Estimates, from a fitted model

For each compound: ML-estimated lattice constant a [Å]; ML-estimated bulk modulus [GPa]
NaLi2BiF6 (No. 225), 7.0 46
Sm2Ga9RhSb2 (P4/nmm), 5.24 75
Tl2AgMoCl6 (Fm-3m), 10.0 23
SiNiO3 (R-3c), 5.34 170
B2CCo2La (I4/mmm), 3.70 170
H8PtC4O2I2 (No. 96), 9.0 12
Nd3CoAlS7 (No. 173), 9.9 65
Ce3Ga5O12 (No. 230), 12.0 160
Fe1.83V0.736Hf0.184Al1.25 (No. 225), 6.25 170
SrZnCl6 (R-3m), 8.4 24
Mg0.59Ca0.41S (Fm-3m), 4.31 66
TlIn0.7Zn0.3Se2 (I-42d), 8.4 26
Be2Pt (P63/mmc), 3.75 200
Ba2PH4Cl13 (No. 91), 10.3 16
MnGePd2 (No. 225), 6.3 140
Gd2CoI8 (No. 123), 8.1 16
SrMnPF (No. 129), 4.08 61
Sn3Pt10 (P63/m), 4.89 220
Rb3Na3Fe2F12 (No. 230), 10.2 42
Li3Pt2Si3 (No. 134), 6.5 110
Ba1.98Ca0.02NiWO6 (No. 87), 7.3 150
Mn2Se (P63/mmc), 3.89 64
CsGeF3 (No. 139), 7.1 13
ZnMoN2 (No. 194), 2.83 260